Estimated by a model fitted to DFT

P42/mnm IrO2(101) on Pm-3m ScPd3(100) | surrogate r2SCAN+rVV10 | work of separation: 3.98 J/m^2
triclinic HfZrO4(001) [baddeleyite (001)] covered by MgO2H2(0001) | surrogate r2SCAN+rVV10 | work of separation: 0.67 J/m^2
CeO2(110) covered by ZrRu(110) | surrogate r2SCAN+rVV10 (remark: this method failed a lab check: work of separation) | work of separation: 2.54 J/m^2
trigonal La2O3(01-11) covered by Rh2P(111) | surrogate r2SCAN+rVV10 (remark: this method failed a lab check: work of separation) | work of separation: 1.14 J/m^2
Fe2B(101) covered by TiAl(101) | surrogate r2SCAN+rVV10 | work of separation: 4.44 J/m^2
MgTe2(100) covered by K2S3(010) | surrogate r2SCAN+rVV10 | work of separation: 0.46 J/m^2
Cu2ZnGeS4(001) covered by Au(111) | surrogate r2SCAN+rVV10 (remark: this method failed a lab check: work of separation) | work of separation: 0.95 J/m^2
film of Hf(0001) on tugarinovite-type WO2(111) | surrogate r2SCAN+rVV10 (remark: this method has passed no lab check, and failed one on pairs that react) | work of separation: 3.45 J/m^2
AlNbO4(110) covered by Cu(111) | surrogate r2SCAN+rVV10 (remark: this method failed a lab check: work of separation) | work of separation: 0.91 J/m^2
Im-3m Fe(100) on C2/m Ti8Se3(001) | surrogate r2SCAN+rVV10 | work of separation: 3.79 J/m^2
RbSmO2(10-14) covered by Ru7B3(10-10) | surrogate r2SCAN+rVV10 (remark: this method failed a lab check: work of separation) | work of separation: 1.71 J/m^2
RbN3(100) covered by Nb3Au(111) | surrogate r2SCAN+rVV10 (remark: this method failed a lab check: work of separation) | work of separation: 1.2 J/m^2
MgV2O6(10-1) covered by TaTe4(110) | surrogate r2SCAN+rVV10 (remark: this method failed a lab check: work of separation) | work of separation: 0.34 J/m^2
Zr2Ni(110) covered by Cu(111) | surrogate r2SCAN+rVV10 | work of separation: 3.46 J/m^2
rhombohedral Ga2O3(01-12) covered by Hf3Ge(110) | surrogate r2SCAN+rVV10 (remark: this method failed a lab check: work of separation) | work of separation: 3.98 J/m^2
MgTiO3(01-12) covered by CuBSe2(101) | surrogate r2SCAN+rVV10 | work of separation: 0.71 J/m^2